Surrogate-model predictions

Formula & Functional & Remark & Work of separation [J m⁻²] \\
\hline
Pm-3m LaCd(110) on Cmcm InPO4(112) & surrogate r2SCAN+rVV10 & this method failed a lab check: work of separation & 2.53 \\